Estimated by a model fitted to DFT

4H-SiC, single H interstitial next to a single Al atom replacing C by ML-estimated HSE06 → binding energy for Al_C(-1) + H_i(+1) → Al_C–H_i(0) 1.68 eV